Estimated by a model fitted to DFT

formula  space group  system  theory  result
diamond cubic Si  Fd-3m  Au on Si's site next to Pd on Si's site  ML-HSE06  pair binding energy for (Au_Si-Pd_Si)[0] formed from Au_Si[0] + Pd_Si[0] (isolated defects minus complex) 1.51 eV
cubic In2O3  -  Fe_In-F_O associate  ML-estimated HSE06  pair binding energy for E_F at midgap (isolated defects minus complex) 0.06 eV
diamond-cubic Ge  Fd-3m  Sb on Ge's site next to interstitial K  ML-HSE06  pair binding energy for E_F at the CBM (isolated defects minus complex) -0.07 eV
4H-SiC  P63mc  Ag on C's site next to interstitial Ni  estimated HSE06  pair binding energy for neutral defects (isolated defects minus complex) 1.59 eV
wurtzite GaN  P6_3mc, #186  Cu_i-Sc_Ga associate  surrogate HSE06  pair binding energy for neutral defects (isolated defects minus complex) 0.32 eV
ceria (CeO2)  Fm-3m  C on Ce's site next to La on Ce's site  ML-HSE06  pair binding energy for (C_Ce-La_Ce)[+4] formed from C_Ce[+3] + La_Ce[+1] (isolated defects minus complex) 0.78 eV
ferroelectric orthorhombic HfO2  -  Se_O-P_O associate  ML-estimated HSE06  pair binding energy for neutral defects (isolated defects minus complex) 0.66 eV
ZB GaAs  -  O_i-Li_Ga associate  ML-predicted HSE06  pair binding energy for (Li_Ga-O_i)[-2] formed from Li_Ga[-2] + O_i[0] (isolated defects minus complex) 0.33 eV